# Output of a DFT surrogate for real and hypothetical materials (not calculations)

Within ML-r²SCAN, Ba3Sr5Zn5PdRh (P4/mmm) is found to have a heat of formation of -0.2 eV atom⁻¹.
Within ML-r²SCAN, orthorhombic Fe15IrRh2Zn (Cmcm) is found to have a plasma frequency of 4.4 eV.
Within ML-GGA-PBEsol, the hexagonal C3Nb2Ti2 (20-23) surface (P6_3/mmc) is found to have a specific surface energy of 2.7 J/m^2.
Within ML-r2SCAN+rVV10 with HSE06 band edges, the Au(100)/1L-MoSSe (Se side down) junction (remark: this method failed a lab check) is found to have an n-type Schottky barrier height of 0.9 eV.
orthorhombic AlGa7La3Mg2Sn2 (Cmcm) was studied in ML-r²SCAN, where its modulus of rigidity equals 32 GPa.
Within ML-r²SCAN, the trigonal Mg4PdSc3 (10-10) surface (P-3m1) is found to have a ΔE_O* (r2SCAN) of -3.5 eV.
Within ML-r²SCAN, monoclinic La2Ni3Pd3S4 (C2/m) is found to have a heat of formation of -1.0 eV atom⁻¹.
Within ML-r²SCAN, the monoclinic Bi4InNb4 (201) surface (C2/m) is found to have a WF of 4.3 eV.
Within ML-r²SCAN, amorphous Si75Mg25 oxide (remark: a learned potential made the glass) is found to have an estimated gap with tail states of 4.5 eV.
Within ML-r2SCAN+D3, amorphous Si19Se9S65Te7 (remark: a learned potential made the glass) is found to have an estimated band gap excluding tail states of 2.1 eV.
Within ML-r²SCAN, Sn3H5Cl (Cmcm) is found to have a heat of formation of -0.1 eV atom⁻¹.
Hf2Pd on ZnO(000-1) was studied in ML-r2SCAN with HSE06 band edges (remark: this method failed a lab check), where its n-type Schottky barrier height equals -0.1 eV.
A neutral Br vacancy in trigonal Ag2Br9HgRb3 (P-3m1) (Br-rich) was studied in ML-r2SCAN+rVV10, where its energy of formation equals 0.5 eV.
The (001) surface of GdSbBr6 (C2) was studied in ML-r2SCAN+rVV10, where its specific surface energy equals 0.1 J/m^2.
melt-quenched amorphous Zn0.52Si0.48O1.48 was studied in ML-r²SCAN (remark: a learned potential made the glass), where its DC dielectric constant equals 8.
A dilute solid solution of selenium in Au was studied in ML-r²SCAN, where its ΔH_sol (elemental solute reference) equals 1.0 eV.
monolayer GaTe on Ca2N was studied in ML-r2SCAN+rVV10, where its unrelaxed work of separation W_sep equals 1.5 J/m^2.
Within ML-r2SCAN+rVV10 with HSE06 band edges, Cd(0001) on Al2O3(100) (β-gallia structure) is found to have an n-type Schottky barrier height of 2.4 eV.
Within ML-r²SCAN, monoclinic Ag4Ba7Pd (Cm) is found to have a plasma frequency of 1.9 eV.
Within ML-r2SCAN and r2SCAN+rVV10, orthorhombic AlNaP2Sn (Pnma) is found to have an electronic dielectric constant of 9.
A P substitutional on S in tetragonal Cu2NaS4V (P-42m) (in the growth that favours it most) was studied in ML-r2SCAN+rVV10 with HSE06 band edges (remark: further charges may be stable), where its midgap formation energy equals 1.9 eV.
amorphous Ti28Zr25S24Si23 oxide was studied in ML-r2SCAN with HSE06's shift (remark: a learned potential made the glass; this method failed a lab check), where its estimated Eg (Tauc) equals 4.4 eV.
Within ML-r²SCAN, melt-quenched amorphous Si–B–N (14 at.% Si, 68 at.% B and 18 at.% N) (remark: a learned potential made the glass) is found to have a material density of 4.1 g cm⁻³.
Within an ML model of the study of a defect (r2SCAN, against HSE06's band edges), an Ir substitutional on Fe in orthorhombic FeTe2 (Pnnm) (remark: further charges may be stable) is found to have a defect formation energy at mid-gap under the most favorable growth conditions of 0.5 eV.